Surrogate-model predictions

According to surrogate r²SCAN+rVV10, Sr(001) on VN(110) (rock salt structure) (remark: this method has passed no lab check, and failed one on pairs that react) has an interfacial cleavage energy of 2.21 J/m². At the surrogate r²SCAN+rVV10 level, a film of orthorhombic Pt2Ge3 (100) on tetragonal SnO2 (110) (remark: this method failed a lab check: work of separation) shows a work of separation (WoS) of 1.83 J/m². According to surrogate r²SCAN+rVV10, P41212 Ti5Si4(001) on F-43m Li2AgSb(110) (remark: this method failed a lab check: work of separation) has a work of separation (WoS) of 1.78 J/m². At the surrogate r²SCAN+rVV10 level, P4132 Ta3Al2C(110) on P-62m Pd2Ge(10-10) shows a work of separation (WoS) of 4.17 J/m². According to surrogate r²SCAN+rVV10, a film of hexagonal Ta5N6 (0001) on hexagonal WB2 (0001) has a work of separation (WoS) of 3.51 J/m². At the surrogate r²SCAN+rVV10 level, a film of tetragonal TaMoN (001) on NaCl-type NaI (100) (remark: this method failed a lab check: work of separation) shows a work of separation (WoS) of 0.63 J/m². According to surrogate r²SCAN+rVV10, a film of monoclinic CuAl (10-1) on tetragonal PrOCl (001) (remark: this method failed a lab check: work of separation) has a work of separation (WoS) of 0.45 J/m². At the surrogate r²SCAN+rVV10 level, a film of cubic HoTl (100) on body-centered cubic K (100) shows a work of separation (WoS) of 1.01 J/m². At the surrogate r²SCAN+rVV10 level, a film of cubic RbCl (100) on tetragonal BaS3 (100) shows a work of separation (WoS) of 0.27 J/m². At the surrogate r²SCAN+rVV10 level, a film of tetragonal TiAlN2 (001) [rock salt (100)] on cubic TbNiSb (100) (remark: this method failed a lab check: work of separation) shows a work of separation (WoS) of 2.14 J/m². At the surrogate r²SCAN+rVV10 level, a film of monoclinic NbAs2 (20-1) on Nowotny–Juza LiZnN (100) (remark: this method failed a lab check: work of separation) shows a work of separation (WoS) of 1.25 J/m². At the surrogate r²SCAN+rVV10 level, a film of tetragonal TiAl3 (101) on monoclinic Nb2Se (001) shows a work of separation (WoS) of 1.89 J/m². At the surrogate r²SCAN+rVV10 level, a film of B2 TbZn (110) on cubic Laves phase LuIr2 (110) shows a work of separation (WoS) of 4 J/m². At the surrogate r²SCAN+rVV10 level, a film of orthorhombic FeB (001) on cubic ZrIr3 (100) shows a work of separation (WoS) of 5.35 J/m². At the surrogate r²SCAN+rVV10 level, a film of cubic VN (100) on tetragonal Mo3B2 (201) shows a work of separation (WoS) of 2.67 J/m². At the surrogate r²SCAN+rVV10 level, a film of hexagonal PtSb (10-10) on hexagonal LaCu2 (10-11) shows a work of separation (WoS) of 2.27 J/m². According to surrogate r²SCAN+rVV10, the Cu3Au (111)/MnP-structured NiGe (011) interface (remark: this method has passed no lab check, and failed one on pairs that react) has an interfacial cleavage energy of 2.31 J/m². At the surrogate r²SCAN+rVV10 level, a film of CsCl-type YAg (110) on monoclinic Pd5B2 (100) shows a work of separation (WoS) of 3.61 J/m². According to surrogate r²SCAN+rVV10, P63/mmc Ti(0001) on P63/m Ba4Ta2O9(0001) (remark: this method failed a lab check: work of separation) has a work of separation (WoS) of 0.51 J/m². According to surrogate r²SCAN+rVV10, P-3m1 NiTe2(0001) on Pnma NiSi(001) has a work of separation (WoS) of 1.24 J/m². At the surrogate r²SCAN+rVV10 level, a film of tetragonal Ta2Ni (211) on cubic CuI (110) (remark: this method failed a lab check: work of separation) shows a work of separation (WoS) of 1.88 J/m². At the surrogate r²SCAN+rVV10 level, C2/c Y2MoO6(100) on I4mm BaSrTi2O6(110) [perovskite (100)] shows a work of separation (WoS) of 1.51 J/m². According to surrogate r²SCAN+rVV10, a film of MgCu2-type YNi2 (110) on monoclinic Cu6Sn5 (100) has a work of separation (WoS) of 3.01 J/m². At the surrogate r²SCAN+rVV10 level, a film of cubic ScAl3 (110) on hexagonal C (0001) shows a work of separation (WoS) of 0.47 J/m². According to surrogate r²SCAN+rVV10, the AgMg (110)/ruthenium diboride-structured OsB2 (110) interface (remark: this method has passed no lab check, and failed one on pairs that react) has an interfacial cleavage energy of 2.72 J/m². According to surrogate r²SCAN+rVV10, a film of hexagonal VP (10-10) on orthorhombic Na2PtO2 (010) (remark: this method failed a lab check: work of separation) has a work of separation (WoS) of 0.97 J/m². According to surrogate r²SCAN+rVV10, a film of A15 Nb3Te (110) on orthorhombic PtGe2 (110) has a work of separation (WoS) of 4.18 J/m². According to surrogate r²SCAN+rVV10, a film of trigonal SiTe2 (01-11) on orthorhombic BaSiN2 (010) (remark: this method failed a lab check: work of separation) has a work of separation (WoS) of 0.52 J/m². According to surrogate r²SCAN+rVV10, a film of monoclinic TaAs2 (20-1) on FeB-type TiB (001) has a work of separation (WoS) of 3.12 J/m². At the surrogate r²SCAN+rVV10 level, Pm-3m Ti3AlC(110) on P6422 TaSi2(0001) shows a work of separation (WoS) of 4.56 J/m². According to surrogate r²SCAN+rVV10, Cu(001) on Ta-ended TaN(0001) (ε-TaN structure) (remark: this method has passed no lab check, and failed one on pairs that react) has an interfacial cleavage energy of 4.69 J/m². At the surrogate r²SCAN+rVV10 level, P-6m2 NbN(10-10) on P21/c XeF3(10-1) (remark: this method failed a lab check: work of separation) shows a work of separation (WoS) of 1.63 J/m².